Values estimated by a neural network for possibly hypothetical materials

In0.8125Al0.1875Sb/In0.875Al0.0625Ga0.0625Sb heterojunction on a (001) InAs0.625Sb0.375 substrate by ML-HSE06 + spin-orbit coupling (remark: this method failed a lab check) -> hole barrier from the first layer into the second -0.08 eV